# Approximate values from a learned model for known or invented materials (not first-principles results)

Q: What does ML-r²SCAN give for Be3HgS4 (P-43m)?
A: The reflectance below the gap is 0.167.